{"compound": "α-B6O", "system": "N substitutional on O (N(O)), growth conditions most conducive to defect formation", "method": "ML-r2SCAN with HSE06 band edges", "remark": "further charges may be stable", "ΔHf (EF = E_VBM + Eg/2) [eV]": 0.24}
{"compound": "La3ZnAlS7", "space_group": "P63", "system": "Ti on Al's site, in the growth that favours it most", "method": "ML-r2SCAN with HSE06 band edges", "remark": "further charges may be stable", "ΔHf (EF = E_VBM + Eg/2) [eV]": 0.41}
{"compound": "HfAg2F6", "space_group": "P21/c", "system": "interstitial H atom (H(i)), growth conditions most conducive to defect formation", "method": "ML-r2SCAN with HSE06 band edges", "remark": "further charges may be stable", "ΔHf (EF = E_VBM + Eg/2) [eV]": 1.45}
{"compound": "Al2Mg2O5", "space_group": "P63/mmc", "system": "interstitial Li atom (Li(i))", "method": "an ML model of the study of a defect (r2SCAN, against HSE06's band edges)", "remark": "further charges may be stable", "defect formation energy at mid-gap under the most favorable growth conditions [eV]": -0.17}
{"compound": "CsSb2S4", "space_group": "P-1", "system": "Cs on S's site, in the growth that favours it most", "method": "ML-r2SCAN+rVV10 with HSE06 band edges", "remark": "further charges may be stable", "ΔHf (EF = E_VBM + Eg/2) [eV]": 2.34}
{"compound": "CuMnSF", "space_group": "P4/nmm", "system": "interstitial H atom (H(i)), growth conditions most conducive to defect formation", "method": "ML-r2SCAN with HSE06 band edges", "remark": "further charges may be stable", "ΔHf (EF = E_VBM + Eg/2) [eV]": 2.02}
{"compound": "BPS4", "space_group": "I222", "system": "F substitutional on S (F(S)), growth conditions most conducive to defect formation", "method": "ML-r2SCAN+rVV10 with HSE06 band edges", "remark": "further charges may be stable", "ΔHf (EF = E_VBM + Eg/2) [eV]": 1.54}
{"compound": "Tm2Ba2O5", "space_group": "P21/c", "system": "Ba monovacancy (V(Ba)), growth conditions most conducive to defect formation", "method": "ML-r2SCAN with HSE06 band edges", "remark": "further charges may be stable", "ΔHf (EF = E_VBM + Eg/2) [eV]": 0.20}
{"compound": "ZrSr24Ge7O40", "space_group": "Imm2", "system": "Zr monovacancy (V(Zr)), growth conditions most conducive to defect formation", "method": "ML-r2SCAN with HSE06 band edges", "remark": "further charges may be stable", "ΔHf (EF = E_VBM + Eg/2) [eV]": 2.07}
{"compound": "ZnAlSbTe", "space_group": "Pmc21", "system": "La on Sb's site, in the growth that favours it most", "method": "ML-r2SCAN with HSE06 band edges", "remark": "further charges may be stable", "ΔHf (EF = E_VBM + Eg/2) [eV]": 2.83}
{"compound": "Be2ZnSe2S", "space_group": "Cmc21", "system": "Be vacancy, in the growth that favours it most", "method": "ML-r2SCAN with HSE06 band edges", "remark": "further charges may be stable", "ΔHf (EF = E_VBM + Eg/2) [eV]": 0.41}
{"compound": "Bi2Sr2O2Se3", "space_group": "C2/m", "system": "F substitutional on Se (F(Se)), growth conditions most conducive to defect formation", "method": "ML-r2SCAN with HSE06 band edges", "remark": "further charges may be stable", "ΔHf (EF = E_VBM + Eg/2) [eV]": 1.02}
{"compound": "In2CaS4", "space_group": "Fddd", "system": "Li substitutional on Ca (Li(Ca)), growth conditions most conducive to defect formation", "method": "ML-r2SCAN with HSE06 band edges", "remark": "further charges may be stable", "ΔHf (EF = E_VBM + Eg/2) [eV]": 0.72}
{"compound": "Ba2CdNpS5", "space_group": "Cmc21", "system": "Np on Ba's site, in the growth that favours it most", "method": "ML-r2SCAN+rVV10 with HSE06 band edges", "remark": "further charges may be stable", "ΔHf (EF = E_VBM + Eg/2) [eV]": 0.47}
{"compound": "ScBi3O6", "space_group": "R-3", "system": "Sn substitutional on Bi (Sn(Bi))", "method": "an ML model of the study of a defect (r2SCAN, against HSE06's band edges)", "remark": "further charges may be stable", "defect formation energy at mid-gap under the most favorable growth conditions [eV]": 0.96}
{"compound": "MgSrGe", "space_group": "Pnma", "system": "Cr substitutional on Ge (Cr(Ge)), growth conditions most conducive to defect formation", "method": "ML-r2SCAN with HSE06 band edges", "remark": "further charges may be stable", "ΔHf (EF = E_VBM + Eg/2) [eV]": 1.21}
{"compound": "Nb3Li9Te4Se6S2", "space_group": "Pnma", "system": "S monovacancy (V(S)), growth conditions most conducive to defect formation", "method": "ML-r2SCAN with HSE06 band edges", "remark": "further charges may be stable", "ΔHf (EF = E_VBM + Eg/2) [eV]": 2.47}
{"compound": "Sr2P2S6", "space_group": "P21/c", "system": "Cl substitutional on S (Cl(S)), growth conditions most conducive to defect formation", "method": "ML-r2SCAN with HSE06 band edges", "remark": "further charges may be stable", "ΔHf (EF = E_VBM + Eg/2) [eV]": 1.45}
{"compound": "NbK3O3S", "space_group": "P21/m", "system": "Se substitutional on S (Se(S))", "method": "an ML model of the study of a defect (r2SCAN, against HSE06's band edges)", "remark": "further charges may be stable", "defect formation energy at mid-gap under the most favorable growth conditions [eV]": 0.11}
{"compound": "Re3HS4", "space_group": "C2/m", "system": "H monovacancy (V(H)), growth conditions most conducive to defect formation", "method": "ML-r2SCAN+rVV10 with HSE06 band edges", "remark": "further charges may be stable", "ΔHf (EF = E_VBM + Eg/2) [eV]": 1.07}
{"compound": "Ag4HgGe2S7", "space_group": "Cc", "system": "N on Ge's site, in the growth that favours it most", "method": "ML-r2SCAN with HSE06 band edges", "remark": "further charges may be stable", "ΔHf (EF = E_VBM + Eg/2) [eV]": 3.14}
{"compound": "PbS", "space_group": "Fm-3m", "system": "interstitial C atom (C(i))", "method": "an ML model of the study of a defect (r2SCAN+rVV10, against HSE06's band edges)", "remark": "further charges may be stable", "defect formation energy at mid-gap under the most favorable growth conditions [eV]": 4.33}
{"compound": "Se2As", "space_group": "C2", "system": "interstitial Co atom (Co(i))", "method": "an ML model of the study of a defect (r2SCAN+rVV10, against HSE06's band edges)", "remark": "further charges may be stable", "defect formation energy at mid-gap under the most favorable growth conditions [eV]": 1.64}
{"compound": "FeAs4", "space_group": "C2221", "system": "S substitutional on As (S(As)), growth conditions most conducive to defect formation", "method": "ML-r2SCAN with HSE06 band edges", "remark": "further charges may be stable", "ΔHf (EF = E_VBM + Eg/2) [eV]": 0.73}
{"compound": "MgIn2S4", "space_group": "P-1", "system": "Fe on Mg's site, in the growth that favours it most", "method": "ML-r2SCAN with HSE06 band edges", "remark": "further charges may be stable", "ΔHf (EF = E_VBM + Eg/2) [eV]": 0.03}
{"compound": "Bi4Au3Sm3", "space_group": "I-43d", "system": "Sr substitutional on Sm (Sr(Sm)), growth conditions most conducive to defect formation", "method": "ML-r2SCAN+rVV10 with HSE06 band edges", "remark": "further charges may be stable", "ΔHf (EF = E_VBM + Eg/2) [eV]": 0.24}
{"compound": "BiSb7Te12", "space_group": "C2/m", "system": "interstitial H", "method": "an ML model of the study of a defect (r2SCAN+rVV10, against HSE06's band edges)", "remark": "further charges may be stable", "defect formation energy at mid-gap under the most favorable growth conditions [eV]": 1.66}
{"compound": "ordered BaSe0.5S0.5", "space_group": "R-3m", "system": "Y substitutional on Ba (Y(Ba)), growth conditions most conducive to defect formation", "method": "ML-r2SCAN+rVV10 with HSE06 band edges", "remark": "further charges may be stable", "ΔHf (EF = E_VBM + Eg/2) [eV]": -0.84}
{"compound": "MgTe", "space_group": "P3121", "system": "interstitial H", "method": "an ML model of the study of a defect (r2SCAN+rVV10, against HSE06's band edges)", "remark": "further charges may be stable", "defect formation energy at mid-gap under the most favorable growth conditions [eV]": 1.63}
{"compound": "B3NO6", "space_group": "C2", "system": "O monovacancy (V(O)), growth conditions most conducive to defect formation", "method": "ML-r2SCAN+rVV10 with HSE06 band edges", "remark": "further charges may be stable", "ΔHf (EF = E_VBM + Eg/2) [eV]": 1.76}
{"compound": "Rh2HgSe4", "space_group": "Fd-3m", "system": "La substitutional on Hg (La(Hg)), growth conditions most conducive to defect formation", "method": "ML-r2SCAN with HSE06 band edges", "remark": "further charges may be stable", "ΔHf (EF = E_VBM + Eg/2) [eV]": 1.78}
{"compound": "Ba2Zn3GeSeO10", "space_group": "Cm", "system": "Ge on Se's site, in the growth that favours it most", "method": "ML-r2SCAN with HSE06 band edges", "remark": "further charges may be stable", "ΔHf (EF = E_VBM + Eg/2) [eV]": 1.53}